Surrogate-model predictions

Within ML-predicted r2SCAN+rVV10, Sn(100) on BaWO4(001) (scheelite structure) (remark: this method failed a lab check: a work of adhesion's change between two substrates) is found to have a work of separation of 0.33 J/m2. Fe(110) on SiC(110) (zinc blende structure) was studied in ML-predicted r2SCAN+rVV10 (remark: this method failed its lab check), where its work of separation equals 3.86 J/m2. Within ML-predicted r2SCAN+rVV10, a film of cubic YZn (111) on SiO2 (101) [P41212] (remark: this method failed a lab check: work of separation) is found to have a work of separation of 3.03 J/m2. a film of antifluorite Ir2P (110) on tetragonal CoPt (001) was studied in ML-predicted r2SCAN+rVV10, where its work of separation equals 4.52 J/m2. Pm-3m BaNbO3(110) on Cmce P(010) was studied in ML-predicted r2SCAN+rVV10 (remark: this method failed a lab check: work of separation), where its work of separation equals 0.59 J/m2. Im-3m Li(111) on Pm-3m TiTc(111) was studied in ML-predicted r2SCAN+rVV10, where its work of separation equals 2.32 J/m2. Within ML-predicted r2SCAN+rVV10, Fddd TiSi2(001) on P212121 BaGeO3(001) (remark: this method failed a lab check: work of separation) is found to have a work of separation of 0.96 J/m2. P4/nmm PaAs2(001) on Cmc21 SrBi2Ta2O9(100) was studied in ML-predicted r2SCAN+rVV10 (remark: this method failed a lab check: work of separation), where its work of separation equals 2.3 J/m2. Pm-3m TiRe(110) on Fm-3m ZrB12(110) was studied in ML-predicted r2SCAN+rVV10, where its work of separation equals 5.73 J/m2. P21/m Pt6Si5(001) on I41/a BaAu2O4(100) was studied in ML-predicted r2SCAN+rVV10 (remark: this method failed a lab check: work of separation), where its work of separation equals 4.44 J/m2. Within ML-predicted r2SCAN+rVV10, a film of face-centered cubic Ni (100) on MAX-phase Ti2GaN (0001) is found to have a work of separation of 5.61 J/m2. a film of bcc Na (110) on tetragonal Zr2Si (101) was studied in ML-predicted r2SCAN+rVV10, where its work of separation equals 1.07 J/m2. Within ML-predicted r2SCAN+rVV10, a film of α-ZnAl2S4 (110) on tetragonal Ga2AsP (100) [zincblende (110)] is found to have a work of separation of 0.65 J/m2. a film of tetragonal AgYTe2 (001) on monoclinic BiVO4 (010) was studied in ML-predicted r2SCAN+rVV10, where its work of separation equals 0.95 J/m2. a film of TaN (10-10) [P-62m] on bcc V (110) was studied in ML-predicted r2SCAN+rVV10, where its work of separation equals 5.25 J/m2. a film of cubic BaO (100) on cubic PbTe (110) was studied in ML-predicted r2SCAN+rVV10, where its work of separation equals 0.48 J/m2. LiGaO2 (100) (β-NaFeO2 type) with a Rh (001) overlayer was studied in ML-predicted r2SCAN+rVV10 (remark: this method failed a lab check: a work of adhesion's change between two substrates), where its work of separation equals 2.36 J/m2. a film of tetragonal MoSi2 (101) on tetragonal CuGaS2 (101) was studied in ML-predicted r2SCAN+rVV10 (remark: this method failed a lab check: work of separation), where its work of separation equals 1.52 J/m2. Within ML-predicted r2SCAN+rVV10, P-3m1 Co2AlSi2(0001) on I4/mmm Bi2O2Se(101) (remark: this method failed a lab check: work of separation) is found to have a work of separation of 1.08 J/m2. a film of L21 Co2MnAl (111) on cubic GaAs (111)B was studied in ML-predicted r2SCAN+rVV10 (remark: this method failed a lab check: work of separation), where its work of separation equals 3.05 J/m2. a film of monoclinic MoO2 (100) on orthorhombic PtF4 (100) was studied in ML-predicted r2SCAN+rVV10 (remark: this method failed a lab check: work of separation), where its work of separation equals 2.94 J/m2. a film of anti-ThCr2Si2-type La2BiO2 (101) on rhombohedral RbDyS2 (0001) was studied in ML-predicted r2SCAN+rVV10 (remark: this method failed a lab check: work of separation), where its work of separation equals 0.64 J/m2. a film of monoclinic Nb2O5 (111) on orthorhombic SrCaSn (100) was studied in ML-predicted r2SCAN+rVV10, where its work of separation equals 1.41 J/m2. a film of pyrite-type PdAs2 (111) on rhombohedral UO2F2 (0001) was studied in ML-predicted r2SCAN+rVV10 (remark: this method failed a lab check: work of separation), where its work of separation equals 0.66 J/m2. Within ML-predicted r2SCAN+rVV10, P-3m1 ZrTe2(0001) on F-43m GaAs(111)A (remark: this method failed a lab check: work of separation) is found to have a work of separation of 0.5 J/m2. Within ML-predicted r2SCAN+rVV10, a film of orthorhombic HfSi (210) on orthorhombic InGaN2 (010) [wurtzite (10-10)] (remark: this method failed a lab check: work of separation) is found to have a work of separation of 2.42 J/m2. Within ML-predicted r2SCAN+rVV10, a film of MAX-phase Ti2AlN (10-10) on D03 LaMg3 (110) is found to have a work of separation of 1.72 J/m2. Fm-3m ZrO2(110) on Pna21 ZnGeN2(010) was studied in ML-predicted r2SCAN+rVV10, where its work of separation equals 1.62 J/m2. a film of hexagonal WC (10-10) on cubic NbRuSb (100) was studied in ML-predicted r2SCAN+rVV10 (remark: this method failed a lab check: work of separation), where its work of separation equals 3.34 J/m2. a film of hexagonal NiSb (10-11) on monoclinic Li3TaO4 (001) was studied in ML-predicted r2SCAN+rVV10 (remark: this method failed a lab check: work of separation), where its work of separation equals 1.07 J/m2. Li-terminated LiAlO2 (101) (γ-LiAlO2 type) with a Ca (001) overlayer was studied in ML-predicted r2SCAN+rVV10 (remark: this method failed a lab check: a work of adhesion's change between two substrates), where its work of separation equals 0.71 J/m2. ReO3 (110) (rhenium trioxide type) with a Ti (0001) overlayer was studied in ML-predicted r2SCAN+rVV10 (remark: this method has passed no lab check, and failed one on pairs that react), where its work of separation equals 5.16 J/m2.